{"compound": "ZrCu2SeS2", "space_group": "#25", "method": "ML-r2SCAN+rVV10 and r2SCAN", "largest longitudinal d [pC/N]": 4.4}
{"compound": "Ba4La3F17", "space_group": "P21", "method": "ML-r2SCAN and HSE06", "largest longitudinal d [pC/N]": 7.8}
{"compound": "Rb2Se2", "space_group": "#189", "method": "ML-r2SCAN+rVV10 and r2SCAN", "largest longitudinal d [pC/N]": 2.1}
{"compound": "MoCrLaSrO6", "space_group": "#7", "method": "ML-r2SCAN+U and HSE06", "largest longitudinal d [pC/N]": 1.3}
{"compound": "BeLi2GeS4", "space_group": "#20", "method": "ML-r2SCAN+rVV10 and r2SCAN", "largest longitudinal d [pC/N]": 2.0}
{"compound": "HBrO3", "space_group": "P212121", "method": "ML-r2SCAN+rVV10 and r2SCAN", "largest longitudinal d [pC/N]": 6.4}
{"compound": "HgGa4Sb4S", "space_group": "R3m", "method": "ML-DFT (r2SCAN)", "largest longitudinal d [pC/N]": 2.9}
{"compound": "ordered K0.4Rb0.6S", "space_group": "#35", "method": "ML-r2SCAN+rVV10 and r2SCAN", "largest longitudinal d [pC/N]": 3.1}
{"compound": "NdAl3Tl4O12", "space_group": "#155", "method": "ML-DFT (r2SCAN)", "largest longitudinal d [pC/N]": 4.1}
{"compound": "SnZrSiO6", "space_group": "#143", "method": "ML-DFT (r2SCAN)", "largest longitudinal d [pC/N]": 2.8}
{"compound": "SnMn2CuO6", "space_group": "#1", "method": "ML-r2SCAN+U and HSE06", "largest longitudinal d [pC/N]": 4.9}
{"compound": "BeSe", "space_group": "F-43m", "method": "ML-DFT (r2SCAN)", "largest longitudinal d [pC/N]": 2.4}
{"compound": "KCr2TeO9", "space_group": "P21", "method": "ML-DFT (r2SCAN)", "largest longitudinal d [pC/N]": 6.2}
{"compound": "Ag2SrGeTeS3", "space_group": "#1", "method": "ML-r2SCAN+rVV10 and r2SCAN", "largest longitudinal d [pC/N]": 24.7}
{"compound": "WV2TaO6", "space_group": "#146", "method": "ML-r2SCAN+U and HSE06", "largest longitudinal d [pC/N]": 4.9}
{"compound": "MnBa2S2F2", "space_group": "#115", "method": "ML-r2SCAN and HSE06", "largest longitudinal d [pC/N]": 1.1}